Estimates for ideal, clean interfaces

| crystal | method | remark | result |
|---|---|---|---|
| palladium(111)/anti-CdI2-structured diniobium carbide (01−12) interface | surrogate r2SCAN+rVV10 | this method has passed no lab check, and failed one on pairs that react | ideal work of separation (W_sep) 4.09 J/m² |
| Pm-3m LaPb3(100) on P2/c scandium niobate (010) | surrogate r2SCAN+rVV10 | this method failed a lab check: work of separation | separation work 1.21 J/m² |
| R-3m cesium oxide (0001) on R-3m RbSmS2(0001) | surrogate r2SCAN+rVV10 | - | separation work 0.4 J/m² |
| Fm-3m Ag(100) on Pm-3m RbCaF3(110) | surrogate r2SCAN+rVV10 | this method failed a lab check: work of separation | separation work 0.5 J/m² |